Properties predicted by machine learning for known or invented materials (not first-principles results):

[ML-r2SCAN with HSE06 band edges] Sc5Si3 in contact with Si (110), with Ca segregation (remark: this method failed a lab check): Ec − EF at the interface = 0.20 eV